Task: estimate the ML-r2SCAN+U result for Hg2Ti6O13 (C2/m).
Answer: vib. free energy (200 K) 54.1 meV per atom

Task: estimate the ML-DFT-r2SCAN result for Tm2Ni2Ga3 (C2/m).
Answer: worst-axis ρ_0λ 20.1 ×10⁻¹⁶ Ω m²

Task: estimate the ML-r2SCAN+rVV10 with HSE06 band edges result for Mo on Se's site in BaSe3 (P-421m) (remark: further charges may be stable).
Answer: trap depth E_c − E_t (−1/0) 0.48 eV

Task: estimate the ML-DFT-r2SCAN result for Sr₅BaO₆ (No. 12).
Answer: B/G 1.64

Task: estimate the ML-DFT-r2SCAN result for Sc2Au2Ru (I4/mmm).
Answer: interband contribution to ε_2 at 0.5 eV 43.7

Q: What does ML-r2SCAN shifted to the HSE06 gap give for Ba₄Tm₆HfAg₂Pd₂O₁₈ (No. 4)?
A: The direct absorption edge (α = 1 μm⁻¹) is 3.41 eV.

Task: estimate the ML-r2SCAN+rVV10 result for BNH₂ (No. 26).
Answer: vib. free energy (600 K) 141 meV per atom

Task: estimate the ML-r2SCAN+rVV10 result for amorphous Hf60Mg20Sb20 oxide (remark: a learned potential made the glass).
Answer: mean cationic coordination number ⟨CN⟩ 5.90

Q: What does ML-DFT-r2SCAN give for CuRh₂Pt₃ (No. 11)?
A: The spin polarization of the current is 3 %.

Q: What does ML-DFT-r2SCAN give for Co₃BSb (No. 2)?
A: The interband contribution to ε_2 at 3 eV is 12.8.

Q: What does ML-r2SCAN + spin-orbit coupling give for CrIn₇P₉ (No. 1)?
A: The valence-band spin-splitting energy is 0.06 meV.

Q: What does ML-DFT-r2SCAN give for MnAl₈SnTe₄ (No. 160)?
A: The magnetic moment is 0.000 μ_B/atom.

Task: estimate the ML-r2SCAN with HSE06's shift result for glassy Al-Zr-B-Y-O-N (cation ratio Al:Zr:B:Y = 48:24:22:6, N/(N+O) = 0.46) (remark: a learned potential made the glass; this method failed a lab check).
Answer: refractive index at 633 nm 2.070

Task: estimate the ML-DFT-r2SCAN result for ZrBi (No. 198).
Answer: ZPVE 22.2 meV per atom

Q: What does ML-DFT-r2SCAN give for Fe3BeSi2 (P-3m1)?
A: The largest atomic magnetic moment is 0.56 μ_B.

Q: What does ML-r2SCAN with HSE06's shift give for glassy Zr–H (48 at.% Zr and 52 at.% H, 1.958 g/cc) (remark: a learned potential made the glass; this method failed a lab check)?
A: The refractive index at 633 nm is 2.431.